Neither calculated nor measured, every value below is a machine-learned model's estimate of what the named method would find. Some random noise has been added.

With ML-predicted r2SCAN, the dopant segregation energy (positive if the dopant prefers the semiconductor interior to every interface site) for substitutional C at the Ge(111) face beneath a layer of Yb (remark: an idealized interface) is -1.30 eV.
Evaluating the work of separation for the Cr(110)/α-cristobalite-type SiO2(101) interface after the addition of F impurities at 7.3e14 cm⁻² (remark: not checked against measurements) with ML-predicted r2SCAN gives about 0.2 J/m².
Using ML-predicted HSE06, we find that the defect-pair binding energy (all species neutral, positive for attraction) for the 1NN complex of the Nb_i defect with Br at a site normally held by Si in SiGe is about 1.8 eV.
Modelling Fe at a site normally held by Ge immediately neighbouring the Co_Ge substitutional defect in SiGe with ML-predicted HSE06, one finds that the defect-pair binding energy (all species neutral, positive for attraction) is 0.1 eV.
As for an added W atom on top of the layer and the Sb-on-S substitution in adjacent positions in the monolayer WS2 lattice, the pair binding energy (neutral charge states, negative if unbound) with ML-predicted HSE06 comes out at 1.6 eV.
ML-predicted r2SCAN puts the relaxed work of separation for Al-ended Ti2AlN(0001) (211 MAX structure) covered first with 5.5 atoms of B per square nanometre and then with Ag(001) (remark: not checked against measurements) at 0.98 J/m2.
What does ML-predicted HSE06 give for the neutral-pair binding energy (positive when the pair is more stable than its separate neutral parts) of the first-neighbour pair formed by one vanadium atom in an interstitial position and Cr at a site normally held by Ge in Ge? 2.9 eV.
For a system consisting of a single Na interstitial and substitutional Hf on the W site side by side in WS2 (P63/mmc) (remark: all defects neutral), the ML-predicted HSE06 binding energy is about 1.7 eV.
